Task: estimate the ML-PBEsol result for the orthorhombic Fe2Ta2H (111) surface [Cmce].
Answer: E_vac − EF 4.35 eV

Q: What does ML-r2SCAN give for amorphous In0.45Zn0.38Si0.09Ga0.08O1.355 (remark: a learned potential made the glass)?
A: The low-frequency dielectric constant is 13.6.

Task: estimate the ML-r2SCAN+rVV10 result for the hexagonal GaN(10-10)/cubic InP(111)B interface, lattice match 2 (remark: this method failed a lab check).
Answer: work of interfacial separation 1.65 J/m^2

Q: What does ML-r2SCAN with HSE06 band edges give for TaPt3 on c-BN(110) (remark: this method failed a lab check)?
A: The Schottky barrier height for electrons is 3.07 eV.